Estimates from a network trained on simulations for real and hypothetical materials.

With ML-r2SCAN, we obtain for NaPd3Hg5 [Cmc2_1] a resistivity ρ at 300 K of 36.0 μΩ·cm.
With ML-PBEsol, we obtain for InSn2 [Fddd] a resistivity ρ at 300 K of 14.6 μΩ·cm.
Calculations on Ce6Mg23C [Fm-3m] with ML-r2SCAN yield a resistivity ρ at 300 K of 134 μΩ·cm.
With ML-PBEsol, we obtain for La4InBiN [R-3c] a resistivity ρ at 300 K of 130 μΩ·cm.